Rough figures, taken from calculations and perturbed at random.

This section concerns gallium interstitial migration in MgO (Fm-3m, No. 225, rock-salt, q = +1), whose migration barrier for 3D percolation in approximate HSE06 is 1.36 eV.
For the conduction-band offset (second layer minus the first layer) for the interface of Hg0.0625Zn0.375Cd0.5625S0.1875Se0.8125 with Hg0.5Cd0.5S0.6875Se0.3125 grown on InP(001), the approximate HSE06 + spin-orbit coupling value is about -0.58 eV.
Note that the approximate HSE06 energy barrier for migration within the (0 0 1) plane for vacancy-mediated indium diffusion on the gallium sublattice in GaN (P63mc, No. 186, wurtzite, q = -3) is about 2.71 eV.
Checked the approximate r2SCAN relative energy of the most stable configuration found at 4.5 Å separation (q = +1, closest pair set to zero) for the Si_Ga-B_Ga associate in wurtzite GaN (P63mc, No. 186) and got -0.03 eV.
Next is gold interstitial migration in HfO2 (Pca21, No. 29, polar orthorhombic, q = -1) (remark: In r2SCAN a form with the displaced host atom further from the guest, or the host further rearranged, lies up to 0.1 eV below the lowest compact form), where approximate r2SCAN puts the upper-bound migration barrier for 3D percolation at about 2.43 eV.
